{"formula": "SrYCo3Os2O9", "sg": "P-1, No. 2", "xc": "ML-HSE", "heat of formation [eV/atom]": -1.72}
{"formula": "BaLa2In3Au9", "sg": "I-4, No. 82", "xc": "ML-r²SCAN", "bulk modulus [GPa]": 80}